Machine-learning estimates, not calculations

formula; space group; case; functional; result
monoclinic HfO2; P21/c; Y substituting for Hf paired with a Co_i interstitial; ML-predicted HSE06; binding energy of the -1 complex 0.22 eV
tetragonal SnO; -; Si on the Sn sublattice paired with F substituting for O at nearest-neighbour distance; estimated HSE06; binding energy of the complex formed via F_O(+1) + Si_Sn(0) → F_O–Si_Sn(+1) 0.08 eV